# Machine-learning estimates for materials that may not exist (not first-principles results)

## I4/mmm ZrH2(101) on Fm-3m SrS(100), fit 2
ML-r2SCAN+rVV10 results
remark: this method failed a lab check
work of separation: 0.61 J/m²

## GaN (10$\bar{1}$0)–PdCoO$_{2}$ interface
ML-r2SCAN results
interface energy: -0.45 J/m²

## Si8H18Se2O9 in P2/c
ML-r2SCAN+rVV10 results
mean electron effective mass: 1.94 electron masses

## NaCeP$_{4}$O$_{12}$ in P2$_{1}$/c
ML-r2SCAN+U and HSE06 results
static dielectric constant: 6.8

## K$_{3}$TlSnO$_{2}$F$_{4}$ in Aea2
ML-r2SCAN+rVV10 results
hole mass: 1.61 m_e

## Nd2O2S in P21
ML-r2SCAN results
remark: without LO-TO splitting
highest zone-center phonon frequency: 487 cm⁻¹

## Ga$_{2}$TaO$_{3}$ in Pc, neutral $\mathrm{v_{O}}$ center, in the oxygen-rich limit
ML-r2SCAN results
formation energy: 5.06 eV

## Ca$_{2}$Au$_{4}$InSi$_{3}$ in P$\bar{4}$m2
ML-r2SCAN results
plasma frequency: 5.51 eV